Properties predicted by machine learning for materials that may not exist (not simulated directly)

Formula & Method & Remark & Estimated E$_{Tauc}$ [eV] \\
\hline
non-crystalline LaAlO$_{x}$N$_{y}$ (La:Al = 80:20, O:N = 58:42) & ML-r2SCAN with HSE06's shift & a learned potential made the glass; this method failed a lab check & 2.93 \\
non-crystalline Hf$_{0.77}$Nb$_{0.16}$Al$_{0.07}$O$_{2.045}$ & ML-r2SCAN with HSE06's shift & a learned potential made the glass; this method failed a lab check & 4.42 \\
amorphous Si81La13Y6 oxide & ML-r2SCAN with HSE06's shift & a learned potential made the glass; this method failed a lab check & 6.61 \\
amorphous Si84Sc16 oxide & ML-r2SCAN with HSE06's shift & a learned potential made the glass; this method failed a lab check & 6.40 \\
non-crystalline AlBaO$_{x}$N$_{y}$ (Al:Ba = 90:10, O:N = 57:43) & ML-r2SCAN with HSE06's shift & a learned potential made the glass; this method failed a lab check & 4.17 \\
non-crystalline AlYLaBO$_{x}$N$_{y}$ (Al:Y:La:B = 38:30:22:10, O:N = 42:58) & ML-r2SCAN with HSE06's shift & a learned potential made the glass; this method failed a lab check & 3.45 \\
non-crystalline In$_{0.54}$Hf$_{0.32}$Zn$_{0.14}$O$_{1.59}$ & ML-r2SCAN with HSE06's shift & a learned potential made the glass; this method failed a lab check & 3.00 \\
amorphous Y33Ni27Ge26Hf14 oxide & ML-r2SCAN with HSE06's shift & a learned potential made the glass; this method failed a lab check & 4.79 \\
non-crystalline Si$_{0.74}$Ba$_{0.2}$Te$_{0.06}$O$_{1.8}$ & ML-r2SCAN with HSE06's shift & a learned potential made the glass; this method failed a lab check & 5.33 \\
amorphous Ta73Ti23Pb4 oxide & ML-r2SCAN with HSE06's shift & a learned potential made the glass; this method failed a lab check & 4.35 \\
non-crystalline Ge$_{27}$S$_{49}$Sb$_{24}$ & ML-r2SCAN with HSE06's shift & a learned potential made the glass; this method failed a lab check & 0.99 \\
non-crystalline As$_{13}$Si$_{10}$Te$_{77}$ & ML-r2SCAN with HSE06's shift & a learned potential made the glass; this method failed a lab check & 0.71 \\
non-crystalline Ta$_{0.66}$Sr$_{0.34}$O$_{1.99}$ & ML-r2SCAN with HSE06's shift & a learned potential made the glass; this method failed a lab check & 4.96 \\
non-crystalline Ge$_{24}$Si$_{27}$Te$_{49}$ & ML-r2SCAN with HSE06's shift & a learned potential made the glass; this method failed a lab check & 0.77 \\
amorphous Ta91La7B2 oxide & ML-r2SCAN with HSE06's shift & a learned potential made the glass; this method failed a lab check & 4.69 \\
amorphous Ta42Hf29Zn23Fe6 oxide & ML-r2SCAN with HSE06's shift & a learned potential made the glass; this method failed a lab check & 4.67 \\
non-crystalline La$_{0.59}$Ta$_{0.36}$Zr$_{0.05}$O$_{1.885}$ & ML-r2SCAN with HSE06's shift & a learned potential made the glass; this method failed a lab check & 5.13 \\
non-crystalline As$_{20}$Sb$_{7}$Se$_{68}$Sr$_{5}$ & ML-r2SCAN with HSE06's shift & a learned potential made the glass; this method failed a lab check & 1.51 \\
amorphous Al63Si37 oxynitride with 13% N & ML-r2SCAN with HSE06's shift & a learned potential made the glass; this method failed a lab check & 5.64 \\
non-crystalline As$_{22}$Ge$_{52}$Te$_{26}$ & ML-r2SCAN with HSE06's shift & a learned potential made the glass; this method failed a lab check & 0.36 \\
non-crystalline TaSiBO$_{x}$N$_{y}$ (Ta:Si:B = 57:36:7, O:N = 64:36) & ML-r2SCAN with HSE06's shift & a learned potential made the glass; this method failed a lab check & 3.54 \\
non-crystalline P$_{0.51}$Zr$_{0.28}$Al$_{0.21}$O$_{2.15}$ & ML-r2SCAN with HSE06's shift & a learned potential made the glass; this method failed a lab check & 5.83 \\
amorphous Si66Mg23Y11 oxide & ML-r2SCAN with HSE06's shift & a learned potential made the glass; this method failed a lab check & 6.51 \\
non-crystalline SrZrScO$_{x}$N$_{y}$ (Sr:Zr:Sc = 48:48:4, O:N = 58:42) & ML-r2SCAN with HSE06's shift & a learned potential made the glass; this method failed a lab check & 3.13 \\